amorphous Nb-Ti-Ga-O (cation ratio Nb:Ti:Ga = 54:24:22) | ML-r2SCAN (remark: a learned potential made the glass) | static dielectric constant ε0 21
amorphous Al45Si28Ca27 oxide | ML-r2SCAN (remark: a learned potential made the glass) | static dielectric constant ε0 8
amorphous Ta-Hf-Nb-O (cation ratio Ta:Hf:Nb = 63:22:15) | ML-r2SCAN (remark: a learned potential made the glass) | static dielectric constant ε0 19
amorphous Zr52Al43Hf5 oxide | ML-r2SCAN (remark: a learned potential made the glass) | static dielectric constant ε0 17
amorphous zirconium-arsenic-selenium (5 at.% Zr, 62 at.% As and 33 at.% Se) | ML-r2SCAN (remark: a learned potential made the glass) | static dielectric constant ε0 14
amorphous Al45Ge9Te46 | ML-r2SCAN (remark: a learned potential made the glass) | static dielectric constant ε0 14
amorphous tantalum-tin-arsenic-selenium (29 at.% Ta, 4 at.% Sn, 15 at.% As and 52 at.% Se) | ML-r2SCAN (remark: a learned potential made the glass) | static dielectric constant ε0 18
amorphous Al₃₁.₆Zn₁₅.₆O₃₂.₂N₂₀.₆ | ML-r2SCAN (remark: a learned potential made the glass) | static dielectric constant ε0 10
amorphous Si₂₉.₉Ti₅.₈Al₃.₁O₃₁.₂N₃₀ | ML-r2SCAN (remark: a learned potential made the glass) | static dielectric constant ε0 8
amorphous Si-Sr-O (cation ratio Si:Sr = 57:43) | ML-r2SCAN (remark: a learned potential made the glass) | static dielectric constant ε0 8
amorphous barium-arsenic-selenium-sulfur (58 at.% Ba, 4 at.% As, 18 at.% Se and 20 at.% S) | ML-r2SCAN (remark: a learned potential made the glass) | static dielectric constant ε0 17
amorphous Sn86Si14 oxide | ML-r2SCAN (remark: a learned potential made the glass) | static dielectric constant ε0 13